Estimated by a model fitted to DFT

{"formula": "tetragonal TaNi₂(110) on a tetragonal Cs₂HgO₂(110) substrate", "xc": "surrogate r2SCAN+rVV10", "remark": "this method failed a lab check: work of separation", "work per unit area to separate the interface into two free surfaces [J/m²]": 2.58}
{"formula": "cubic NdCd(100) on a hexagonal ZnO(10-10) substrate", "xc": "surrogate r2SCAN+rVV10", "remark": "this method failed a lab check: work of separation", "work per unit area to separate the interface into two free surfaces [J/m²]": 2.56}
{"formula": "cubic Fe(110) on an orthorhombic BaH₂(100) substrate", "xc": "surrogate r2SCAN+rVV10", "remark": "this method failed a lab check: work of separation", "work per unit area to separate the interface into two free surfaces [J/m²]": 1.76}
{"formula": "cubic TiTc(111) on a cubic CoSi₂(111) substrate", "xc": "surrogate r2SCAN+rVV10", "work per unit area to separate the interface into two free surfaces [J/m²]": 4.66}
{"formula": "cubic C(110) on a monoclinic BaBiO₃(111) substrate", "xc": "surrogate r2SCAN+rVV10", "work per unit area to separate the interface into two free surfaces [J/m²]": 2.27}
{"formula": "orthorhombic HfSi₂(001) on a rhombohedral Sb(0001) substrate", "xc": "surrogate r2SCAN+rVV10", "work per unit area to separate the interface into two free surfaces [J/m²]": 0.77}
{"formula": "cubic RuTe₂(110) on a SiC(110) (F-43m) substrate", "xc": "surrogate r2SCAN+rVV10", "work per unit area to separate the interface into two free surfaces [J/m²]": 1.43}
{"formula": "cubic PbS(100) on a cubic LiI(100) substrate", "xc": "surrogate r2SCAN+rVV10", "work per unit area to separate the interface into two free surfaces [J/m²]": 0.49}
{"formula": "hexagonal Sm(0001) on an orthorhombic PbO(100) substrate", "xc": "surrogate r2SCAN+rVV10", "remark": "this method failed a lab check: work of separation", "work per unit area to separate the interface into two free surfaces [J/m²]": 0.93}
{"formula": "tetragonal PaAs₂(001) on a rhombohedral Zr₃O(0001) substrate", "xc": "surrogate r2SCAN+rVV10", "work per unit area to separate the interface into two free surfaces [J/m²]": 3.22}
{"formula": "cubic K₂PdCl₆(111) on a tetragonal MgGeP₂(100) substrate", "xc": "surrogate r2SCAN+rVV10", "work per unit area to separate the interface into two free surfaces [J/m²]": 0.77}
{"formula": "cubic Fe₄N(100) on a cubic ScS(100) substrate", "xc": "surrogate r2SCAN+rVV10", "work per unit area to separate the interface into two free surfaces [J/m²]": 2.35}
{"formula": "cubic CoSi₂(111) on a tetragonal WSi₂(001) substrate", "xc": "surrogate r2SCAN+rVV10", "work per unit area to separate the interface into two free surfaces [J/m²]": 3.15}
{"formula": "cubic PdAs₂(110) on a cubic ZrCoBi(110) substrate", "xc": "surrogate r2SCAN+rVV10", "remark": "this method failed a lab check: work of separation", "work per unit area to separate the interface into two free surfaces [J/m²]": 2.41}
{"formula": "trigonal CaI₂(0001) on a cubic ThO₂(111) substrate", "xc": "surrogate r2SCAN+rVV10", "work per unit area to separate the interface into two free surfaces [J/m²]": 0.26}
{"formula": "orthorhombic CrB(111) on a cubic InP(110) substrate", "xc": "surrogate r2SCAN+rVV10", "remark": "this method failed a lab check: work of separation", "work per unit area to separate the interface into two free surfaces [J/m²]": 1.84}
{"formula": "cubic HoAs(100) on a cubic Bi₂Ir₂O₇(110) substrate", "xc": "surrogate r2SCAN+rVV10", "work per unit area to separate the interface into two free surfaces [J/m²]": 2.31}
{"formula": "trigonal HfTe₂(0001) on a trigonal Ta₂N(0001) substrate", "xc": "surrogate r2SCAN+rVV10", "work per unit area to separate the interface into two free surfaces [J/m²]": 1.63}
{"formula": "cubic HoTe(100) on an orthorhombic PbBr₂(100) substrate", "xc": "surrogate r2SCAN+rVV10", "remark": "this method failed a lab check: work of separation", "work per unit area to separate the interface into two free surfaces [J/m²]": 0.65}
{"formula": "cubic Co₂MnSi(111) on a cubic Mg₂Ge(111) substrate", "xc": "surrogate r2SCAN+rVV10", "remark": "this method failed a lab check: work of separation", "work per unit area to separate the interface into two free surfaces [J/m²]": 2.38}
{"formula": "AgMg(110) on ZrO2(001) (baddeleyite structure)", "xc": "surrogate r2SCAN+rVV10", "remark": "this method failed a lab check: a work of adhesion's change between two substrates", "reversible work per unit area to separate the interface into two free surfaces [J/m²]": 1.16}
{"formula": "Pm-3m ZrIr3(110) on Fd-3m HfMo2(100)", "xc": "surrogate r2SCAN+rVV10", "work per unit area to separate the interface into two free surfaces [J/m²]": 6.17}
{"formula": "cubic Y₃Al₅O₁₂(110) on a rhombohedral Ba₂BiSbO₆(11-20) substrate", "xc": "surrogate r2SCAN+rVV10", "work per unit area to separate the interface into two free surfaces [J/m²]": 1.72}
{"formula": "tetragonal TiAl(110) on a rhombohedral AgScO₂(01-12) substrate", "xc": "surrogate r2SCAN+rVV10", "remark": "this method failed a lab check: work of separation", "work per unit area to separate the interface into two free surfaces [J/m²]": 2.15}